Estimates, from a fitted model

For each compound: ML-estimated band gap [eV]; ML-estimated bulk modulus B [GPa]; ML-estimated volume per atom [Å³]; ML-estimated formation enthalpy [eV/atom]
BiSI0.98Br0.02: 1.6 23.3 30.0 -0.40
SrNiSO: 1.0 62 17.62 -1.78
CuInS3 (P21/c): 1.3 55 20.4 -0.48
La2Zn2O2TeSe: 2.3 66 20.7 -2.25
TbN6: 3.9 50 14.01 -0.04
CaTiTe0.97Ge0.03O6: 3.3 105 12.66 -2.49
Lu0.4Yb0.6VO4: 3.7 145 12.94 -3.15
Pr2WO6: 3.6 131 14.13 -3.19